Approximate values from a learned model for materials that may not exist:

Crystal & Method & Interface energy E$_{int}$ [J/m^2] \\
\hline
PdCu on 3C-SiC(110) & ML-r²SCAN & 1.2 \\
AlGaN$_2$(10$\bar{1}$0)/ZrGa interface & ML-r²SCAN & 1.0 \\
Si(111)/CrP$_2$ interface, with segregated Mg & ML-r²SCAN & 1.0 \\
TaRu on SiGe(001) & ML-r²SCAN & 0.2 \\
6H-SiC(000$\bar{1}$)/Mg interface & ML-r²SCAN & 1.1 \\
AlP(001)/ZrB$_{12}$ interface & ML-r²SCAN & 1.5 \\
Ga$_2$AsSb(001)/Pd$_2$As interface & ML-r²SCAN & 0.3 \\
BP(110)/Ni$_3$B interface & ML-r²SCAN & 1.6 \\
diamond(110)/ScCo interface & ML-r²SCAN & 3.2 \\
3C-SiC(001)/Zr$_3$Ir interface & ML-r²SCAN & 1.2 \\
CdSe(0001)/TiCu interface & ML-r²SCAN & -0.5 \\
4H-SiC(0001)/Ni$_5$Ga$_3$ interface & ML-r²SCAN & 1.4 \\
Si(110)/Er$_5$Si$_3$ interface, with segregated In & ML-r²SCAN & 0.6 \\
AlAs(001)/Hf$_2$Au interface & ML-r²SCAN & 0.7 \\
AlP(110)/Rh interface & ML-r²SCAN & -0.8 \\
AlSb(001)/Ta$_5$Si$_3$ interface & ML-r²SCAN & 1.5 \\
3C-SiC(110)/ErPt$_3$ interface & ML-r²SCAN & 1.6 \\
AlGaN$_2$(000$\bar{1}$)/VSb$_2$ interface & ML-r²SCAN & 1.7 \\
Ta2C on InP(001) & ML-r²SCAN & 0.8 \\
Yb3Si5 on InGaAs2(001) & ML-r²SCAN & 0.2 \\
NbIr on Si(111) & ML-r²SCAN & -0.1 \\
AlGaSb$_2$(001)/Ti interface & ML-r²SCAN & -0.1 \\
H-terminated diamond(001)/Er$_3$Si$_5$ interface & ML-r²SCAN & 1.5 \\
PdSn3 on AlN(10-10) & ML-r²SCAN & 1.9 \\